A fitted model's guesses for possibly hypothetical materials (not first-principles results):

Task: estimate the ML-r2SCAN shifted to the HSE06 gap result for trigonal KCaAlF₆ (space group P-31c, #163).
Answer: ideal solar cell efficiency η (thickness L = 0.5 μm, direct absorption) 0.0 %

Task: estimate the ML-r2SCAN+U and HSE06 result for orthorhombic GeMnSiO₄(OH) (space group P2₁2₁2₁, #19).
Answer: maximum longitudinal piezoelectric coefficient d33* 1.1 pC/N

Q: What does ML-r2SCAN give for Li5AgTa2Te8 (space group P-42m) (at 300 K)?
A: The mode-heat-capacity-weighted average anharmonic linewidth as a percentage of frequency is 2.93.

Task: estimate the ML-r2SCAN result for tetragonal YNiGaSi₂ (space group I-4m2, #119).
Answer: longitudinal sound velocity 6.01 km s⁻¹

Q: What does ML-r2SCAN shifted to the HSE06 gap give for trigonal Tl₃Pb₂SnF₉ (space group P-3m1, #164)?
A: The direct contribution to the absorption coefficient at 589 nm is 0.0 per μm.

Q: What does ML-r2SCAN give for orthorhombic Sr₂Au (100) (space group Pnma, #62)?
A: The mean of the two principal surface stresses (tension positive) is 0.52 N/m.

Q: What does ML-r2SCAN give for RaSnSi2O6 (space group Cmcm)?
A: The Poisson's coefficient ν is 0.280.

Q: What does ML-r2SCAN give for tetragonal calcium niobium oxynitride (CaNbO₂N) (space group I4/mcm, #140)?
A: The ΔHf (incl. SOC) is -2.51 eV per atom.

Task: estimate the ML-r2SCAN+U result for monoclinic Mn₄CrMoCl₁₂ (space group P2₁/c, #14).
Answer: stiffness matrix element C33 42 GPa

Task: estimate the ML-HSE06 result for a Se-on-P substitution (SeP) in rhombohedral K₂P (space group R-3m, #166) (remark: further charges may be stable).
Answer: trap depth Ec − Et (+1/0) 0.43 eV

Task: estimate the ML-r2SCAN result for orthorhombic Sr₄TiTl₂Zn₃Pd (space group Pmm2, #25).
Answer: position of the reflectivity dip 444 nm

Q: What does ML-r2SCAN+rVV10 give for amorphous B₂₅C₂₁H₅₄ (2.160 g/cm3) (remark: a learned potential made the glass; the potential biases the coordination)?
A: The average CN is 4.6.

Q: What does ML-r2SCAN+rVV10 give for trigonal AlGeSe₃ (space group P-31m, #162)?
A: The hole DOS effective mass is 4.1 m₀.

Task: estimate the ML-r2SCAN with HSE06 band edges result for the TiPdGe/ZnS (001) interface (remark: this method failed a lab check).
Answer: barrier height ΦBp 2.25 eV

Q: What does ML-r2SCAN give for orthorhombic YNiN (space group Pmmm, #47)?
A: The saturation magnetization is 0.014 T.

Task: estimate the ML-r2SCAN result for tetragonal Ru₂ZnIr (space group P4₂/mmc, #131).
Answer: bare intraband plasma frequency ħω_p 5.82 eV

Q: What does ML-HSE06 give for monoclinic As₅S₇I (space group Cm, #8)?
A: The estimated min. direct gap (incl. SOC) is 2.33 eV.

Task: estimate the ML-r2SCAN result for monoclinic MgVN₂ (110) (space group P2/c, #13).
Answer: mean of the two principal surface stresses (tension positive) 0.36 N/m

Q: What does ML-r2SCAN give for tetragonal LaRe₂Si₂ (space group I4mm, #107)?
A: The estimated E_gap with SO coupling is 0.00 eV.

Q: What does ML-r2SCAN give for orthorhombic BaPbSi₂O₆ (100) (space group Cmcm, #63) (from the bulk band edges)?
A: The EA is 0.92 eV.

Task: estimate the ML-r2SCAN result for Ba2SnGa2 (space group P-3m1).
Answer: imaginary part of the dielectric constant at a wavelength of 633 nm 14.5

Task: estimate the ML-r2SCAN result for monoclinic La₃Hf₂TaN₆ (space group C2/m, #12).
Answer: mean atomic volume 14.0 Å³/atom

Q: What does ML-r2SCAN+rVV10 with HSE06 band edges give for a trigonal SiO₂ (10-10)/SiO₂ (100) (P4₁2₁2) stack?
A: The conduction band discontinuity ΔEc (positive if higher in the film) is 0.08 eV.

Q: What does ML-r2SCAN give for NbNi2Ru (space group Fm-3m)?
A: The position of the reflectivity dip is 515 nm.

Q: What does ML-r2SCAN give for tetragonal Ta₂NbRu (space group P4/mmm, #123)?
A: The resistivity × MFP along the best axis is 10.1 ×10⁻¹⁶ Ω m².

Task: estimate the ML-r2SCAN shifted to the HSE06 gap+SOC result for FrBa2AcH4PtS2 (space group P-1).
Answer: direct optical absorption onset E_onset at 1 μm⁻¹ 2.42 eV

Task: estimate the ML-r2SCAN result for orthorhombic ScTi₂Nb₇Ge₅Rh₄ (space group Immm, #71).
Answer: luminous transmittance T_lum for a 10 nm thin film 17.5 %

Task: estimate the ML-r2SCAN+U result for triclinic Y₂Cu₂O₅ (space group P-1, #2).
Answer: highest magnetic moment on any atom 0.62 Bohr magnetons

Task: estimate the ML-r2SCAN result for orthorhombic K₆Sc₃InP₂O₁₄ (space group Pmn2₁, #31).
Answer: highest zone-centre LO frequency 1096 cm-1

Task: estimate the ML-r2SCAN+U shifted to the HSE06 gap result for ZnVF5 (space group C2/c).
Answer: long-wavelength limit of the optical refractive index n∞ 1.510

Q: What does ML-r2SCAN+rVV10 give for hexagonal Zr₄PSe₅ (space group P-6m2, #187)?
A: The lowest free-carrier plasma energy is 1.00 eV.

Task: estimate the ML-r2SCAN result for orthorhombic SrAg₅In₂ (space group Immm, #71).
Answer: real part of the dielectric function at 633 nm -17.3